Estimates for ideal, clean interfaces

* YbIn (111)/cubic ZrO2 (111): estimated r²SCAN+rVV10 (remark: this method failed a lab check: work of separation) work of separation W_sep 1.1 J/m^2
* SnO2 (101)/Sb2Te3 (0001): estimated r²SCAN+rVV10 work of separation W_sep 0.4 J/m^2
* Sn (100)/Cs2P3 (001): estimated r²SCAN+rVV10 (remark: this method failed a lab check: work of separation) work of separation W_sep 0.3 J/m^2
* Li (100)/BaAl2Te4 (100): estimated r²SCAN+rVV10 (remark: this method failed a lab check: work of separation) work of separation W_sep 0.6 J/m^2
* FeNi (100)/CsCuO (010): estimated r²SCAN+rVV10 (remark: this method failed a lab check: work of separation) work of separation W_sep 0.5 J/m^2
* Fddd TiSi2(001) on P63/mmc Co(0001): estimated r²SCAN+rVV10 work of separation W_sep 4.3 J/m^2
* V3S (110)/YRh2 (110): estimated r²SCAN+rVV10 work of separation W_sep 3.5 J/m^2
* Pm-3n V3Sn(110) on Pm-3m ZrIr3(111): estimated r²SCAN+rVV10 work of separation W_sep 5.3 J/m^2
* Ti3InN (100)/Zr2InN (0001): estimated r²SCAN+rVV10 work of separation W_sep 3.8 J/m^2
* K2PtCl4 (100)/ThO2 (111): estimated r²SCAN+rVV10 work of separation W_sep 0.3 J/m^2
* tetragonal MoO2 (100)/fcc Co (110): estimated r²SCAN+rVV10 work of separation W_sep 1.8 J/m^2
* CuInS2 (101)/Th3N4 (0001): estimated r²SCAN+rVV10 work of separation W_sep 1 J/m^2
* Ag (110)/PdHg (111): estimated r²SCAN+rVV10 work of separation W_sep 2.3 J/m^2
* P63/mmc CuS(0001) on P21/c Pt5Se4(001): estimated r²SCAN+rVV10 work of separation W_sep 1 J/m^2
* MgCu2 (110)/ScAlO3 (100): estimated r²SCAN+rVV10 (remark: this method failed a lab check: work of separation) work of separation W_sep 1.7 J/m^2
* Cmcm Hf3AlN(001) on Pnma CaZrO3(100): estimated r²SCAN+rVV10 (remark: this method failed a lab check: work of separation) work of separation W_sep 2 J/m^2
* Pd (110)/CrN (100): estimated r²SCAN+rVV10 (remark: this method failed a lab check: work of separation) work of separation W_sep 2.5 J/m^2
* Pm-3m ScRh3(100) on Pm-3m TmMg(110): estimated r²SCAN+rVV10 work of separation W_sep 4.3 J/m^2
* P63/mmc Ru(0001) on P63/mmc MnSb(10-10): estimated r²SCAN+rVV10 work of separation W_sep 3 J/m^2
* Pt2Si (112)/CuS2 (100): estimated r²SCAN+rVV10 work of separation W_sep 1.2 J/m^2
* tetragonal ZrO2 (100)/rhombohedral Ga2O3 (01-12): estimated r²SCAN+rVV10 work of separation W_sep 2 J/m^2
* Ta2N (0001)/WB2 (0001): estimated r²SCAN+rVV10 work of separation W_sep 7.3 J/m^2
* Pt (100)/cubic GeTe (100): estimated r²SCAN+rVV10 (remark: this method failed a lab check: work of separation) work of separation W_sep 3 J/m^2
* WS2 (0001)/SrAgP (0001): estimated r²SCAN+rVV10 work of separation W_sep 0.8 J/m^2
* MgTi2O5 (110)/Y2Ti2O7 (100): estimated r²SCAN+rVV10 work of separation W_sep 1.2 J/m^2
* Ti4O5 (001)/MoC (10-10): estimated r²SCAN+rVV10 work of separation W_sep 4.9 J/m^2
* LaTe (100)/ferroelectric orthorhombic HfO2 (100): estimated r²SCAN+rVV10 (remark: this method failed a lab check: work of separation) work of separation W_sep 1 J/m^2
* Cmcm YGe3(010) on I-43m Ca4Al6O13(100): estimated r²SCAN+rVV10 (remark: this method failed a lab check: work of separation) work of separation W_sep 1.5 J/m^2
* WN (10-10)/cubic GeTe (100): estimated r²SCAN+rVV10 (remark: this method failed a lab check: work of separation) work of separation W_sep 0.9 J/m^2
* TaP (001)/Ti (10-10): estimated r²SCAN+rVV10 work of separation W_sep 5 J/m^2
* P63/mmc Co(0001) on Pm-3m BaMoO3(100): estimated r²SCAN+rVV10 work of separation W_sep 2.3 J/m^2
* NbSe2 (0001)/YCu5 (10-10): estimated r²SCAN+rVV10 work of separation W_sep 2.2 J/m^2